Surrogate-model predictions

compound & space group & case & functional & result \\
\hline
zinc-blende GaAs & - & first-neighbour pair formed by the Ag-on-Ga substitution and N at a site normally held by As & ML-estimated HSE06 & binding energy when E_F lies at the conduction band's bottom 0.52 eV \\
diamond-cubic Ge & Fd-3m & single Na interstitial with Al occupying one Ge site as its nearest neighbour & ML-HSE06 & binding energy (positive if they attract) (Fermi level at the valence band's top) 0.38 eV \\
β-Si3N4 & - & In on Si's site next to Li on Si's site & ML-HSE06 & binding energy (positive if they attract) (Fermi level at the conduction band's bottom) -1.66 eV \\
BN & F-43m & single Br atom replacing N paired with substitutional C on the N site at nearest-neighbour distance & estimated HSE06 & binding energy of the -1 complex 0.38 eV \\